Calculated results with some random noise added

| compound | space group | system | theory | remark | result |
|---|---|---|---|---|---|
| alpha-quartz SiO2 | P3221 | C on O's site | approximate HSE | - | (0/2+) thermodynamic transition level above the valence band edge 1.21 eV |
| monoclinic hafnium oxide | - | complex of the N interstitial and the H interstitial (N_{i}–H_{i}) | approximate HSE | H_i–N_i can rearrange into a lower defect | (0/2+) thermodynamic transition level above the valence band edge 1.92 eV |
| wurtzite GaN | P63mc | Be on Ga's site next to Li on Ga's site | approximate HSE | - | (3-/2-) thermodynamic transition level above the valence band edge 2.47 eV |
| corundum (alumina) | - | complex of a N substitutional on O and a Mg substitutional on Al (N_{O}–Mg_{Al}) | approximate HSE | - | (+/2+) thermodynamic transition level above the valence band edge 1.32 eV |
| tetragonal ZrSiO4 (zirconium silicate) | I41/amd | complex of the H interstitial and the H interstitial (H_{i}–H_{i}) | approximate HSE | - | (0/2+) thermodynamic transition level above the valence band edge 3.81 eV |
| B4 zinc oxide | - | complex of a S substitutional on O and a Na substitutional on Zn (S_{O}–Na_{Zn}) | approximate HSE | Na_Zn–S_O(+5) can rearrange into a lower defect; the host may rearrange around Na_Zn–S_O(+5); Na_Zn–S_O(+5) may not be converged | (3+/5+) thermodynamic transition level above the valence band edge 0.78 eV |
| 4H-SiC | P63mc | vacancy of Si next to interstitial F | approximate HSE | v_Si–F_i can rearrange into a lower defect | (3-/2-) thermodynamic transition level above the valence band edge 3 eV |
| diamond cubic silicon | Fd-3m | complex of the Li interstitial and Pt at a substitutional site (Li_{i}–Pt_{Si}) | approximate HSE | - | (0/+) thermodynamic transition level above the valence band edge 0.59 eV |